Approximate values from a learned model for materials that may not exist

formula & space group & theory & estimated band gap [eV] \\
\hline
orthorhombic ScAl$_{4}$C$_{4}$ & #65 & ML-r²SCAN & 0.0 \\